Estimates, from a fitted model

# ML-estimated band gap [eV]; ML-estimated Debye temperature [kelvins]; ML-estimated ΔH_f [eV/atom]
CsMn2BBr2O3, 4.7 198 -2.05
CaSO3, 5.9 411 -2.40
CrCa<sub>2</sub>Li<sub>5</sub>SbO<sub>10</sub>, 2.6 530 -2.36
MoNiZn<sub>2</sub>O<sub>6</sub>, 2.3 430 -1.76
Ga6N10In (P3121), 2.7 532 -0.33
AsSiPt, 0.78 370 -0.52
Sc<sub>4</sub>Sr<sub>6</sub>B<sub>14</sub>O<sub>33</sub>, 5.7 536 -3.14
NaZn2GaO4, 3.6 413 -1.99